chromium in molybdenum at 650 K
functional: ML-r²SCAN
GB segregation free energy: -0.39 eV

carbon in iridium at 450 K
functional: ML-r²SCAN
GB segregation free energy: -1.24 eV

yttrium in aluminum at 550 K
functional: ML-r²SCAN
GB segregation free energy: -0.93 eV

barium in copper at 750 K
functional: ML-r²SCAN
GB segregation free energy: -2.28 eV

nitrogen in molybdenum at 600 K
functional: ML-r²SCAN
GB segregation free energy: -2.15 eV

lithium in platinum at 850 K
functional: ML-r²SCAN
GB segregation free energy: 0.04 eV

rhenium in copper at 750 K
functional: ML-r²SCAN
GB segregation free energy: -0.26 eV

platinum in aluminum at 700 K
functional: ML-r²SCAN
GB segregation free energy: -0.56 eV

mercury in palladium at 450 K
functional: ML-r²SCAN
GB segregation free energy: -0.25 eV

iridium in aluminum at 750 K
functional: ML-r²SCAN
GB segregation free energy: -0.62 eV

gallium in aluminum at 500 K
functional: ML-r²SCAN
GB segregation free energy: -0.24 eV

nitrogen in cobalt at 600 K
functional: ML-r²SCAN
GB segregation free energy: -0.63 eV

Ni in Mo at 600 K
functional: ML-r²SCAN
GB segregation free energy: -1.22 eV

La solute in hcp Co at 550 K
functional: ML-r²SCAN
GB segregation free energy: -1.81 eV

fluorine in nickel at 850 K
functional: ML-r²SCAN
GB segregation free energy: -1.41 eV

arsenic in cobalt at 650 K
functional: ML-r²SCAN
GB segregation free energy: -0.57 eV

niobium in molybdenum at 450 K
functional: ML-r²SCAN
GB segregation free energy: -0.16 eV

Cr solute in hcp Co at 550 K
functional: ML-r²SCAN
GB segregation free energy: -0.18 eV

manganese in silver at 400 K
functional: ML-r²SCAN
GB segregation free energy: -0.02 eV

osmium in gold at 800 K
functional: ML-r²SCAN
GB segregation free energy: -0.10 eV

hydrogen in nickel at 650 K
functional: ML-r²SCAN
GB segregation free energy: -0.28 eV

yttrium in silver at 700 K
functional: ML-r²SCAN
GB segregation free energy: -0.39 eV

Y in Ni at 750 K
functional: ML-r²SCAN
GB segregation free energy: -1.68 eV

cadmium in molybdenum at 400 K
functional: ML-r²SCAN
GB segregation free energy: -1.04 eV